Output of a DFT surrogate for materials that may not exist.

When AgEuF4 (I4/mcm) (at 300 K) is calculated with ML-r2SCAN, the anharmonic phonon linewidth as a percentage of phonon frequency (weighted by heat capacity) is 5.4.
We ran ML-r2SCAN on GeMgPS (R3m) (at 300 K) and found that its anharmonic phonon linewidth as a percentage of phonon frequency (weighted by heat capacity) is 0.9.